Surrogate-model predictions

Q: What does estimated HSE06 give for substitutional S on the O site next to the C interstitial in wurtzite ZnO (remark: shallow levels aren't counted)?
A: The +1/0 level relative to the VBM is 1.85 eV.

Q: What does estimated HSE06 give for the O_i defect with an interstitial Cu atom as its nearest neighbour in α-Al2O3 (remark: shallow levels aren't counted)?
A: The ε(+1/0) referenced to the valence band edge is 3.74 eV.

Q: What does ML-predicted HSE06 give for germanium substituting for carbon paired with an indium atom occupying a carbon site in diamond (C) (remark: shallow levels aren't counted)?
A: The location of ε(0/-1) above the valence band edge is 3.11 eV.

Task: estimate the estimated HSE06 result for one B atom in place of a host Ga atom immediately neighbouring the N-on-P substitution in zinc-blende GaP [F-43m] (remark: shallow levels aren't counted).
Answer: ε(0/-2) − E_V 2.14 eV

Q: What does ML-HSE06 give for C on In's site next to interstitial Cu in bixbyite In2O3 [Ia-3] (remark: shallow levels aren't counted)?
A: The ε(+1/0) above the valence band maximum is 2.32 eV.

Q: What does ML-estimated HSE06 give for a nearest-neighbor pair of a Cl atom occupying an O site and Ba at a Zr site in monoclinic ZrO2 [P21/c] (remark: shallow levels aren't counted)?
A: The location of ε(+3/+1) above the valence band edge is 0.75 eV.

Task: estimate the ML-predicted HSE06 result for carbon at an oxygen site next to lithium at a lanthanum site in hexagonal La2O3 (remark: shallow levels aren't counted).
Answer: transition level above valence band (0/-2) 3.59 eV

Task: estimate the estimated HSE06 result for Be on the Si sublattice next to Li at a site normally held by C in 4H-SiC (remark: shallow levels aren't counted).
Answer: 0/-1 level relative to the VBM 1.49 eV

Q: What does surrogate HSE06 give for Ta in place of one Si atom next to a Cl_i interstitial in HfSiO4 [I41/amd] (remark: shallow levels aren't counted)?
A: The ε(+2/+1) referenced to the valence band edge is 2.76 eV.

Q: What does surrogate HSE06 give for a complex of Ta substituting for Hf and W substituting for Hf in HfZrO4 [Pc] (an ordered alloy) (remark: shallow levels aren't counted)?
A: The transition level above valence band (-1/-2) is 4.9 eV.

Task: estimate the estimated HSE06 result for the nearest-neighbour configuration of B substituting for Si and a single Sc atom replacing Si in α-quartz SiO2 (remark: shallow levels aren't counted).
Answer: +1/0 thermodynamic level (from VBM) 0.38 eV

Task: estimate the ML-estimated DFT-HSE06 result for the complex formed by interstitial vanadium and a germanium vacancy in diamond-cubic germanium [No. 227] (remark: shallow levels aren't counted).
Answer: transition level ε(2−/−) measured from the VBM 0.66 eV

Q: What does ML-HSE06 give for one Ca atom in place of a host Ti atom immediately neighbouring Mn substituting for Ti in anatase TiO2 (remark: shallow levels aren't counted)?
A: The ε(+1/0) above the valence band maximum is 1.14 eV.

Q: What does estimated HSE06 give for a nearest-neighbor pair of F in place of one O atom and Be substituting for In in InGaZnO4 [P2/m] (an ordered alloy) (remark: shallow levels aren't counted)?
A: The thermodynamic charge transition level (+2/+1) from the valence band is 0.07 eV.

Q: What does ML-HSE06 give for the Si_S-W_Mo complex in bulk 2H-MoS2 (remark: shallow levels aren't counted)?
A: The transition level above valence band (-1/-2) is 1.38 eV.

Task: estimate the surrogate HSE06 result for interstitial F in the first coordination shell of Mg on the Sn sublattice in α-SnO [P4/nmm] (remark: shallow levels aren't counted).
Answer: (0/-1) level measured from the valence band maximum 0.11 eV